amorphous Si70Ni21Ca9 oxynitride with 71% N; ML-r2SCAN+rVV10 (remark: a learned potential made the glass); mass density 3.28 g/cm^3